Calculated results with some random noise added

Crystal & Case & Theory & Remark & Position of the -2/-3 level above the VBM [eV] \\
\hline
4H-SiC & complex of B on the Si site and a missing Si atom & approximate HSE06 & B_Si–v_Si can rearrange into a lower defect & 2.85 \\